| Formula | Symmetry | Case | Theory | E_surf [J/m2] |
|---|---|---|---|---|
| ThPtSi | P-6m2 | (11-21) surface | ML-r²SCAN | 1.44 |
| SiTe2O8 | P-1, No. 2 | (001) surface plane | ML-r²SCAN | 1.19 |
| BaAu2Sn4 | R-3, No. 148 | (01-12) surface plane | ML-r²SCAN | 0.51 |
| FeW2O6 | Cmcm | (001) surface | ML-r²SCAN | 1.06 |